YIn2O3ClF2 in Pbcm / ML-r2SCAN+rVV10 / incompressibility 93 GPa
Li4NiSeO6 in C2, (11-2) surface, from the bulk band edges / ML-r2SCAN / ionisation energy 5.8 eV
two-layer Mo6AgTe6 / ML-r2SCAN+rVV10 (remark: this method failed a lab check) / work of separation 0.35 J m-2
a-Ge30As37Te33 / ML-r2SCAN (remark: a learned potential made the glass) / dielectric constant κ (static) 22
amorphous 64.3SnO2·33.7GeO2·2In2O3 / ML-r2SCAN (remark: a learned potential made the glass) / dielectric constant κ (static) 13
CsTaB2O6 in Pmn2_1, nitrogen incorporated on the oxygen sublattice / ML-HSE06 (remark: further charges may be stable) / (0/-) thermodynamic transition level above the valence band edge 2.4 eV
Cu2SiS3(010)/cubic CdSe(100) junction / ML-r2SCAN+rVV10 with HSE06 band edges / valence band offset (Cu2SiS3 relative to CdSe) 0.3 eV
CdP2(010) covered by Pd(100) / ML-r2SCAN+rVV10 with HSE06 band edges (remark: this method failed a lab check) / Schottky barrier height for electrons 1.3 eV
Th3ZrGe4(01-18) surface in R-3m / ML-RPBE / RPBE adsorption energy of N -1.0 eV
RbAt3 in Pnma, evaluated at temperature T = 300 K / ML-r2SCAN+rVV10 / phonon thermal conductivity of the isotopically pure crystal 0.26 W m-1 K-1
LaMgPt4Al2 in R-3m / ML-r2SCAN / bulk resistivity at room temperature 16 uOhm cm
amorphous Cu60Ga40 oxide / ML-r2SCAN+rVV10 (remark: a learned potential made the glass) / density (d) 5.4 g/cc